Estimated by a model fitted to DFT

Within ML-estimated HSE06, the Zn_Ge substitutional defect in the first coordination shell of the Ge monovacancy in rutile GeO2 (remark: shallow levels aren't counted) is found to have a ε(-2/-4) above the valence band maximum of 2.35 eV.